ScP3O9 (space group Cc) by ML-HSE06 => electronic dipole polarizability 14 Å³ per formula unit
C10H6FeN4O4 (space group I41/amd) by ML-r2SCAN and r2SCAN+rVV10 => electronic dipole polarizability 28 Å³ per formula unit
Eu3AuO6 (space group P-1) by ML-HSE06 => electronic dipole polarizability 19 Å³ per formula unit
Ag3ISe (space group R3) by ML-HSE06 => electronic dipole polarizability 20 Å³ per formula unit
PaV(PO4)2 (space group P-3m1) by ML-r2SCAN and HSE06 => electronic dipole polarizability 17 Å³ per formula unit
GaCu2NpS4 (space group Ama2) by ML-HSE06 => electronic dipole polarizability 26 Å³ per formula unit
MoO6W (space group R-3) by ML-r2SCAN+U and HSE06 => electronic dipole polarizability 16 Å³ per formula unit
CrF7MgNi (space group P21/c) by ML-HSE06 => electronic dipole polarizability 8 Å³ per formula unit